Surrogate-model predictions

formula, symmetry, case, functional, result
cubic GaAs, -, complex of substitutional Cu on the Ga sublattice and Sc replacing a Ga atom, surrogate HSE06, binding energy at E_F = mid-gap 0.03 eV
rhombohedral perovskite LaAlO3, -, single In atom replacing Al adjacent to Ga occupying one O site, surrogate HSE06, fixed-charge binding energy (q = +1) 0.34 eV
InGaZnO4, P2/m, "Hf at a site normally held by Ga with substitutional Hf on the In site as its nearest neighbour, an ordered alloy", surrogate HSE06, neutral-state association energy -0.03 eV
zinc-blende GaP, F-43m, interstitial Na atom in the first coordination shell of In on the Ga sublattice, surrogate HSE06, neutral-state association energy 0.08 eV
monoclinic HfO2, -, N interstitial in the first coordination shell of a single Hf interstitial, ML-predicted HSE06, reaction energy gain for Hf_i(+3) + N_i(-3) → Hf_i–N_i(0) 3.18 eV
zinc-blende CdTe, -, Te vacancy and the Sb-on-Cd substitution on neighbouring sites, ML-predicted HSE06, equilibrium binding energy at mid-gap -0.14 eV
2H-WSe2, P63/mmc, interstitial K paired with the Cl_Se substitutional defect at nearest-neighbour distance, surrogate HSE06, binding energy (attraction positive) for Cl_Se(0) + K_i(+1) + e⁻ → Cl_Se–K_i(0) 0.1 eV
rock-salt MgO, -, As_O substitutional defect directly beside a single Mn interstitial, ML-estimated HSE06, reaction energy gain for As_O(-1) + Mn_i(+2) → As_O–Mn_i(+1) 2.05 eV
"hafnon, HfSiO4", -, N on O's site next to Ta on Hf's site, estimated HSE06, binding energy for all-neutral constituents 3.3 eV
bixbyite In2O3, Ia-3, complex of a single P atom replacing O and As at a site normally held by In at nearest-neighbour separation, estimated HSE06, binding energy at E_F = the conduction band's bottom 1.51 eV
ceria (CeO2), Fm-3m, I atom occupying an O site paired with a K atom at an interstitial site, ML-predicted HSE06, energy released by the reaction I_O(+5) + K_i(+1) → I_O–K_i(+6) -0.38 eV
rutile GeO2, -, Sn at a Ge site beside an Ag atom occupying a Ge site, estimated HSE06, binding energy for all-neutral constituents 0.06 eV
bulk hexagonal BN, -, "nearest-neighbor pair of an extra, interstitial Ni atom and Al substituting for B", ML-HSE06, binding energy (positive if they attract) (Al_B(-2) + Ni_i(0) → Al_B–Ni_i(-2)) 1.34 eV
molybdenite (MoS2), P63/mmc, first-neighbour pair formed by Si substituting for Mo and substitutional Li on the Mo site, estimated HSE06, binding energy (positive if they attract) (Li_Mo(-1) + Si_Mo(0) → Li_Mo–Si_Mo(-1)) 1.07 eV
bixbyite Sc2O3, -, lanthanum atom occupying a scandium site beside carbon replacing an oxygen atom, ML-estimated HSE06, fixed-charge binding energy (q = -1) 0.33 eV
"Hf0.5Zr0.5O2 in hafnia's polar orthorhombic form, with Hf and Zr in alternate (001) planes", -, Be_Hf-V_Zr complex, ML-estimated HSE06, association energy for Be_Hf(-2) + v_Zr(0) → Be_Hf–v_Zr(-2) 1.11 eV
zinc-blende InP, -, S_P-Te_P complex, ML-estimated HSE06, pair binding energy at total charge +2 -0.29 eV
zinc-blende GaSb, -, sodium replacing a gallium atom next to phosphorus in place of one antimony atom, estimated HSE06, neutral-state association energy 0.54 eV
4H-SiC, -, substitutional Au on the Si site paired with a vacant C site at nearest-neighbour distance, surrogate HSE06, equilibrium binding energy at mid-gap 3.84 eV
tetragonal SrTiO3, -, nearest-neighbour pair of substitutional Nb on the Sr site and the P_Ti substitutional defect, ML-estimated HSE06, stabilization energy of the pair in Nb_Sr(+1) + P_Ti(-1) → Nb_Sr–P_Ti(0) 0.17 eV
rutile TiO2, -, nearest-neighbor pair of a vacancy on the Ti site and Sn substituting for Ti, estimated HSE06, stabilization energy of the pair in Sn_Ti(0) + v_Ti(-4) → Sn_Ti–v_Ti(-4) -0.04 eV
zincite (ZnO), -, Li_i defect as a nearest neighbour of Y on the Zn sublattice, estimated HSE06, neutral-state association energy -0.39 eV
hexagonal La2O3, P-3m1, vanadium interstitial next to a Sn-for-La substitution, surrogate HSE06 hybrid DFT, binding energy (positive if they attract) (Fermi level at mid-gap) 0.49 eV
wurtzite AlN, -, one Mg atom in place of a host Al atom and a single Cr interstitial on neighbouring sites, ML-predicted HSE06, binding energy (positive if they attract) (Fermi level at mid-gap) 0.92 eV